At the ML-r²SCAN level, ordered Ge0.8Sn0.2O2 (P-1, no. 2) shows a hole effective mass of 1.89 mₑ.
According to ML-r²SCAN, LiBaBO3 (P213, no. 198) has a hole effective mass of 6.5 mₑ.